Task: estimate the ML-r2SCAN result for Mn2PC (R-3m).
Answer: reflectance at a wavelength of 650 nm 54.8 %

Task: estimate the ML-r2SCAN result for Sc3InIr (Pnma).
Answer: reflectance at a wavelength of 650 nm 51.8 %

Q: What does ML-r2SCAN give for In6Bi5As (Immm)?
A: The reflectance at a wavelength of 650 nm is 75.7 %.

Q: What does ML-r2SCAN give for CsNb2OCd2 (P21/c)?
A: The reflectance at a wavelength of 650 nm is 47.7 %.

Task: estimate the ML-r²SCAN+rVV10 result for La8As4Se3S (R-3m).
Answer: reflectance at a wavelength of 650 nm 15.4 %

Q: What does ML-r2SCAN give for Ba4In5BiPt9Au (C2/m)?
A: The reflectance at a wavelength of 650 nm is 59.0 %.

Task: estimate the ML-r2SCAN result for Sm2Y3Ga14Si6Ir3 (P4/mmm).
Answer: reflectance at a wavelength of 650 nm 56.7 %

Task: estimate the ML-r2SCAN result for La6GaAs (P4/mmm).
Answer: reflectance at a wavelength of 650 nm 67.7 %

Q: What does ML-r2SCAN give for Al3Cu2Ag2Ir18W3 (P-3m1)?
A: The reflectance at a wavelength of 650 nm is 61.4 %.

Q: What does ML-r2SCAN give for Ni9Al2Si (P4/mmm)?
A: The reflectance at a wavelength of 650 nm is 68.9 %.

Task: estimate the ML-r2SCAN result for ScZr2Re3 (P-3m1).
Answer: reflectance at a wavelength of 650 nm 56.6 %

Q: What does ML-r2SCAN give for O2Cu2Al (P4/mbm)?
A: The reflectance at a wavelength of 650 nm is 31.2 %.